# A fitted model's guesses for materials that may not exist (not simulated directly)

ordered Zr0.5Ti0.5Ta0.5Nb0.5O4 [P1] by ML-r²SCAN+U and HSE06 → static dielectric constant 26.1
TiSeO4 [Pna21] by ML-DFT (r2SCAN) → electronic permittivity 5.20
Fm-3m CoO(100) on F-43m NbFeSb(110) by ML-r²SCAN+rVV10 with HSE06 band edges → valence offset (film less substrate) -1.01 eV
AuV7Sr8F32 [I4/mcm] by ML-DFT (r2SCAN) → formation energy -3.58 eV/atom